Surrogate-model predictions

- film of monoclinic NbAs2(001) on hexagonal TaSi2(0001): estimated r²SCAN+rVV10 ideal work of separation 3.43 J/m²
- film of fcc Pb(100) on cubic LiCl(100): estimated r²SCAN+rVV10 (remark: this method failed a lab check: work of separation) ideal work of separation 0.29 J/m²
- film of cubic GaSb(111)B on hexagonal Li3P(0001): estimated r²SCAN+rVV10 ideal work of separation 1.16 J/m²
- film of orthorhombic Zn2SnO4(001) [spinel (100)] on chalcopyrite CuInTe2(001): estimated r²SCAN+rVV10 ideal work of separation 1.02 J/m²
- P63/mmc NbSe2(0001) on Pm-3m Sc3InN(110): estimated r²SCAN+rVV10 ideal work of separation 2.26 J/m²
- film of rock-salt TbN(100) on cubic ZnS(100): estimated r²SCAN+rVV10 ideal work of separation 1.12 J/m²
- film of tetragonal Zr3Te(110) on orthorhombic LaInO3(100): estimated r²SCAN+rVV10 (remark: this method failed a lab check: work of separation) ideal work of separation 3.67 J/m²
- F-43m SiC(110) on Cmcm La3TaO7(110): estimated r²SCAN+rVV10 ideal work of separation 1.75 J/m²
- film of trigonal Sm2O2Se(01-11) on rhombohedral NaErS2(10-14): estimated r²SCAN+rVV10 ideal work of separation 0.97 J/m²
- film of hexagonal Sm(0001) on monoclinic MnPS3(001): estimated r²SCAN+rVV10 (remark: this method failed a lab check: work of separation) ideal work of separation 2.07 J/m²
- film of cubic Cu3Au(110) on orthorhombic Bi2TeO6(010): estimated r²SCAN+rVV10 (remark: this method failed a lab check: work of separation) ideal work of separation 1.62 J/m²
- film of Mg(0001) on CoO-terminated PtCoO2(01−11): estimated r²SCAN+rVV10 (remark: this method has passed no lab check, and failed one on pairs that react) ideal work of separation 2.48 J/m²
- film of In(101) on InTaO4(010): estimated r²SCAN+rVV10 (remark: this method failed a lab check: a work of adhesion's change between two substrates) ideal work of separation 0.92 J/m²
- Fm-3m ErSb(100) on P6/mmm YCu5(0001): estimated r²SCAN+rVV10 ideal work of separation 1.99 J/m²
- film of orthorhombic W2C(101) on fcc Cu(100): estimated r²SCAN+rVV10 ideal work of separation 3.56 J/m²
- film of tetragonal YSi2(001) on cubic Ti2C(100): estimated r²SCAN+rVV10 ideal work of separation 2.94 J/m²